# Neural-network predictions for materials that may not exist (not calculations)

We ran ML-HSE06+D3 on Cs2In2CuPo5 (C2/m) and found that its E$_{form}$ is -0.5 eV per atom. When an Y$_4$C$_5$(100) contact on ZnIn$_2$Se$_4$(100) is calculated with ML-r²SCAN+rVV10 with HSE06 band edges (remark: this method failed a lab check), the E$_c$ − E$_F$ at the interface is 0.2 eV. We ran ML-r²SCAN+rVV10 on bilayer FeOI (remark: this method failed a lab check) and found that its energy per unit area required to separate the layers is 0.26 J/m^2. We ran ML-DFT (r2SCAN) on ZnTi(LaO$_3$)$_2$ (R$\bar{3}$, #148) and found that its r2SCAN electronic dielectric constant is 5.2. We ran ML-r²SCAN with hybrid band edges on B$_{0.7}$La$_{0.3}$O$_{1.5}$ on top of InAs (remark: a learned potential made the glass; this method failed a lab check) and found that its conduction-band offset ΔE$_c$ (B$_{0.7}$La$_{0.3}$O$_{1.5}$ minus InAs) is 4.5 eV. When the ZrO$_2$–crystalline NbTaN$_2$ interface is calculated with ML-DFT (r2SCAN) (remark: a learned potential made the glass), the work of separation with slabs frozen at the interface geometry is 2.1 J/m^2. We ran ML-DFT (r2SCAN) on TaB/3C-SiC(110) and found that its interfacial energy is 3.0 J/m^2. We ran ML-DFT (r2SCAN) on the (010) face of Cd$_4$SbP$_3$ (Pc, #7) and found that its valence band maximum below the vacuum level is 4.9 eV. When La3Ge3Si (P21/c) is calculated with ML-DFT (r2SCAN), the electron-phonon resistivity at 300 K is 126 μΩ·cm. When WSSe monolayer (S side down)/Cu$_3$Au(111) is calculated with ML-r²SCAN+rVV10, the unrelaxed interfacial cleavage energy is 0.7 J/m^2. When Sr2SeF2 (I4/mmm) is calculated with ML-hybrid DFT (HSE06), the estimated bandgap energy is 3.9 eV. We ran ML-r²SCAN+rVV10 with HSE06 band edges on the interface between Os(0001) and MgO(001) and found that its E$_c$ − E$_F$ at the interface is 4.3 eV. When amorphous Si49Mg20Sr17Al14 oxide is calculated with an ML model of a learned potential, the mass per unit volume is 2.9 g/cm^3. We ran ML-r²SCAN+rVV10 on the interface between Os(0001) and Al-terminated Ti$_3$AlC$_2$(0001) (remark: this method failed a lab check) and found that its reversible work per unit area to separate the interface into two free surfaces is 4.6 J/m^2. We ran ML-DFT (r2SCAN) on VRu$_3$ (I4/mmm, #139) and found that its shear modulus of elasticity is 139 GPa. When copper diffusion via vacancies in Cu$_2$SrGeSe$_4$ (I$\bar{4}$2m, #121) (ion charge: 1, path: the easiest) is calculated with ML-r²SCAN on a learned potential's paths, the E$_m$ is 0.7 eV. We ran ML-r²SCAN with HSE06's shift on amorphous Y$_2$O$_3$–Ga$_2$O$_3$–Al$_2$O$_3$ (49 mol% Y$_2$O$_3$, 29 mol% Ga$_2$O$_3$, 22 mol% Al$_2$O$_3$) (remark: a learned potential made the glass; this method failed a lab check) and found that its estimated Tauc gap is 4.9 eV. When ZrSi$_2$N$_4$ (Cmmm, #65) is calculated with ML-hybrid DFT (HSE06), the estimated bandgap energy is 1.4 eV. We ran ML-DFT (r2SCAN) on amorphous (HfO$_2$)$_{0.798}$(K$_2$O)$_{0.156}$(SnO$_2$)$_{0.046}$ (remark: a learned potential made the glass) and found that its zero-frequency dielectric constant is 15. We ran ML-r²SCAN with HSE06 band edges on HfRh/Si(111), with segregated Se (remark: this method failed a lab check) and found that its E$_c$ − E$_F$ at the interface is 0.4 eV. We ran ML-r²SCAN+rVV10 on the interface between Ru(0001) and Al-terminated Ti$_2$AlN(0001) (remark: this method failed a lab check) and found that its reversible work per unit area to separate the interface into two free surfaces is 4.8 J/m^2. When Ca$_3$Pt$_3$Al (Cmcm, #63) is calculated with ML-DFT (r2SCAN), the estimated bandgap energy is 0.0 eV. When the (010) face of germanium dioxide (P2$_1$2$_1$2$_1$, #19) (from the bulk band edges) is calculated with ML-DFT (r2SCAN), the valence band maximum below the vacuum level is 9.9 eV. We ran ML-r²SCAN+U+rVV10 on LiVCl$_6$ (C2, #5) and found that its m$_e$* is 3 m_0. When amorphous Sb33Ga51Se16 is calculated with ML-DFT (r2SCAN) (remark: a learned potential made the glass), the zero-frequency dielectric constant is 23. We ran ML-r²SCAN+U on the (100) face of NaTi$_2$NiO$_6$ (C2/c, #15) (from the bulk band edges) and found that its valence band maximum below the vacuum level is 5.7 eV. We ran ML-DFT (r2SCAN) on the (110) face of sodium pertechnetate (P2$_1$/c, #14) (from the bulk band edges) and found that its valence band maximum below the vacuum level is 8.5 eV. When amorphous Si$_5$As$_{32}$S$_{63}$ (at.%) is calculated with ML-hybrid DFT (HSE06) (remark: a learned potential made the glass), the estimated electronic gap not counting tail states is 2.9 eV. When the (110) face of lithium indium telluride (I$\bar{4}$2d, #122) is calculated with ML-DFT (r2SCAN), the valence band maximum below the vacuum level is 5.8 eV. We ran ML-G0W0 with spin-orbit coupling on Cr$_5$RhNa$_3$O$_{18}$ (Cmm2, #35) and found that its estimated bandgap energy is 2.7 eV. When AcTa$_3$O$_9$ (Pnma, #62) is calculated with ML-DFT (r2SCAN), the r2SCAN electronic dielectric constant is 5.0. When a CaMoO$_4$(101)/ZnTe(100) stack, fit 2 is calculated with ML-r²SCAN+rVV10 (remark: this method failed a lab check), the work per unit area to separate the interface into two free surfaces is 0.5 J/m^2.